Machine-learning estimates for possibly hypothetical materials (not simulated directly)

Ti2Sr3O7 (Fmm2, #42), V(Sr) defect, in the growth that favours it most by ML-r²SCAN with HSE06 band edges (remark: further charges may be stable) -> defect formation energy with E_F halfway between the VBM and CBM 1.61 eV